Machine-learning estimates for known or invented materials:

| Formula | Symmetry | Case | Theory | Remark | Result |
|---|---|---|---|---|---|
| cubic Ti | Fm$\bar{3}$m, cubic | dilute solid solution of indium | ML-DFT (r2SCAN) | - | heat of solution from its element -0.80 eV |
| orthorhombic ZnLa$_3$Si$_3$ | Cmcm, orthorhombic | (010) surface plane | an ML model of the study of adsorption in HSE06 (starting from r²SCAN+rVV10's structures) | - | adsorption energy of CO by HSE06 -1.48 eV |
| orthorhombic BaGe$_4$O$_9$ | Pmmn, orthorhombic | (011) surface plane, from the bulk band edges | ML-hybrid DFT (HSE06) | - | ionization potential 8.40 eV |
| CaMg2F7 | Cmmm | - | ML-DFT (r2SCAN) | - | hole mass 6.3 m_e |
| tetragonal IrFe$_6$Si | P4/mmm, tetragonal | - | ML-DFT-PBEsol | - | resistivity at 300 K 24.7 μΩ cm |
| monoclinic PbSr$_2$O$_3$ | C2/c, monoclinic | (001) surface plane, from the bulk band edges | ML-hybrid DFT (HSE06) | - | ionization potential 4.48 eV |
| cubic Y$_3$O$_4$ | I$\bar{4}$3d, cubic | (100) surface plane | ML-RPBE | - | adsorption energy of N by RPBE -1.76 eV |
| monoclinic ordered Sr$_2$Ga$_{0.5}$In$_{0.5}$ | C2/c, monoclinic | - | ML-DFT (r2SCAN) | - | predicted band gap 0.00 eV |
| Al0.4375Ga0.5625As0.6875P0.3125/Si0.21875Ge0.78125 on Si0.625Ge0.375(110) | - | - | ML-HSE06 with spin–orbit coupling | this method failed a lab check | hole barrier from the first layer into the second -0.82 eV |
| rhombohedral Mg$_2$Rb$_2$O$_3$ | R$\bar{3}$m, rhombohedral | (0001) surface plane | ML-DFT (r2SCAN) | - | ionization potential 1.65 eV |
| cubic silicon(100) grown on rhombohedral copper gallium oxide (01$\bar{1}$2) | - | - | ML-r²SCAN+rVV10 with HSE06 band edges | - | valence offset (film less substrate) 1.19 eV |
| amorphous SiO2/HfO2 with an oxide layer of 75% Lu and 25% Be | - | - | ML-DFT (r2SCAN) | a learned potential made the glass; this method failed a lab check; the HfO2 is largely crystalline | threshold shift -0.202 V |